Q: What does ML-DFT (r2SCAN) give for c-BN(110) covered by IrGa?
A: The interfacial energy σ is 3.37 J m⁻².

Q: What does ML-r2SCAN with hybrid band edges give for a film of a-B0.6Be0.4O1.11N0.12 on 4H-SiC (remark: a learned potential made the glass; this method failed a lab check)?
A: The conduction band offset (barrier for electrons) is 2.81 eV.

Q: What does ML-r2SCAN with HSE06's shift give for amorphous MgGeOx (Mg:Ge = 80:20) (remark: a learned potential made the glass; this method failed a lab check)?
A: The predicted Tauc gap is 4.15 eV.

Task: estimate the ML-r2SCAN+rVV10 result for MgIrO3 (R-3).
Answer: directionally averaged lattice thermal conductivity κl at 300 K for a monoisotopic composition (Peierls–Boltzmann equation, r2SCAN) 14.1 W/mK

Task: estimate the ML model of a dielectric-dependent hybrid + spin-orbit coupling result for the BaHfxTi1−xO3 (x = 0.75)/BaTiO3 interface grown on SrHfO3(001) (remark: this method failed a lab check).
Answer: valence band offset of BaHf0.75Ti0.25O3 with respect to BaTiO3 -0.57 eV

Task: estimate the ML-DFT (r2SCAN) result for triclinic GdWO4Cl (No. 2).
Answer: ε(0) 9.0

Task: estimate the ML-DFT (r2SCAN) result for amorphous Ge–Si–Te (6 at.% Ge, 41 at.% Si and 53 at.% Te) (remark: a learned potential made the glass).
Answer: zero-frequency dielectric constant 12.1

Task: estimate the ML model of a dielectric-dependent hybrid + spin-orbit coupling result for the SrZrO3/PbHfO3 interface grown on SrTiO3(001) (remark: this method failed a lab check).
Answer: valence band offset of SrZrO3 with respect to PbHfO3 -1.22 eV

Q: What does ML-r2SCAN+U give for Li3Ga3Co2Mo4O15 (C2/m)?
A: The formation energy is -2.00 eV atom⁻¹.

Task: estimate the ML-r2SCAN with HSE06 band edges result for AlN(0001) covered by TiAl (remark: this method failed a lab check).
Answer: Ec − EF at the interface 2.97 eV

Task: estimate the ML-hybrid DFT (HSE06) result for cubic Sc4Te3 (No. 220).
Answer: predicted VBM–CBM gap 0.00 eV

Task: estimate the ML-r2SCAN and r2SCAN+rVV10 result for triclinic Na5Ge2Se5 (No. 2).
Answer: ε(0) 10.5

Task: estimate the ML-DFT (r2SCAN) result for amorphous In39Hf7Se54 (remark: a learned potential made the glass).
Answer: zero-frequency dielectric constant 20.8

Q: What does ML-r2SCAN+rVV10 give for monoclinic Ba4PdAu(010) (No. 15)?
A: The WF is 2.40 eV.

Q: What does ML-r2SCAN with HSE06's shift give for amorphous Ge48Se46Te6 (remark: a learned potential made the glass; this method failed a lab check)?
A: The predicted Tauc gap is 0.83 eV.

Task: estimate the ML-DFT (r2SCAN) result for triclinic Zr5Si2Te2 (No. 1).
Answer: bare plasma frequency ωpl 1.44 eV

Q: What does ML-r2SCAN+rVV10 with HSE06 band edges give for a K(110) coating on Hf-terminated SrHfO3(010)?
A: The Ec − EF at the interface is 0.78 eV.

Q: What does ML-DFT (r2SCAN) give for CaFe2Ge2 (C2/m)?
A: The intrinsic resistivity at 300 K is 74 μΩ·cm.

Task: estimate the ML-r2SCAN with HSE06 band edges result for 6H-SiC(0001) covered by YRh5 (remark: this method failed a lab check).
Answer: Ec − EF at the interface 1.12 eV

Q: What does ML-r2SCAN+rVV10 with HSE06 band edges give for Fm-3m Al(110) on Fm-3m RaF2(110) (remark: this method failed a lab check)?
A: The Ec − EF at the interface is 1.68 eV.

Task: estimate the ML-r2SCAN+U result for cubic Mg14Mn8V4O33 (No. 215).
Answer: bulk modulus B0 149 GPa

Task: estimate the ML-DFT (r2SCAN) result for Mn3Al2GaGe6Sb15 (P6/mmm).
Answer: bare plasma frequency ωpl 1.89 eV

Q: What does ML-r2SCAN+rVV10 give for rhombohedral Na2SnZnCl6 (No. 146)?
A: The mh* is 2.38 m₀.

Task: estimate the ML-DFT (r2SCAN) result for hexagonal Nb20Pd25Pt5S4N6 (No. 187).
Answer: rigidity modulus 75 GPa

Q: What does ML-HSE06 + spin-orbit coupling give for the HgxMg1−xSe (x = 0.625)/InxGa1−xSb (x = 0.5) interface grown on In0.0625Ga0.9375Sb(001) (remark: this method failed a lab check)?
A: The valence band offset of Hg0.625Mg0.375Se with respect to In0.5Ga0.5Sb is -1.26 eV.

Task: estimate the ML-r2SCAN+rVV10 with HSE06 band edges result for the AlInP2(112) (P-4m2) [zincblende (110)]/MoTe2(0001) (P63/mmc) heterointerface.
Answer: valence band offset of AlInP2 with respect to MoTe2 -0.58 eV

Q: What does ML-r2SCAN+U give for orthorhombic DyMoO3 (No. 62)?
A: The formation energy is -3.00 eV atom⁻¹.

Q: What does ML-r2SCAN+rVV10 with HSE06 band edges give for a W(110) coating on MgF2(100)?
A: The Ec − EF at the interface is 2.86 eV.

Q: What does ML-r2SCAN+rVV10 give for Fm-3m Au(111) on P-3m1 HfSe2(0001) (remark: this method failed a lab check)?
A: The work of separation per unit area is 0.60 J m⁻².

Q: What does ML-r2SCAN with hybrid band edges give for a film of a-TmO1.09N0.27 on 4H-SiC (remark: a learned potential made the glass; this method failed a lab check; 4f levels left out)?
A: The conduction band offset (barrier for electrons) is -0.17 eV.

Task: estimate the ML-HSE06 + spin-orbit coupling result for the GaAs/Al0.0625Ga0.9375As0.75Sb0.25 interface grown on InP(001) (remark: this method failed a lab check).
Answer: conduction band offset of Al0.0625Ga0.9375As0.75Sb0.25 with respect to GaAs 0.10 eV

Task: estimate the ML-r2SCAN+U result for Cr(PO4)F (C2/c).
Answer: me* 1.94 m₀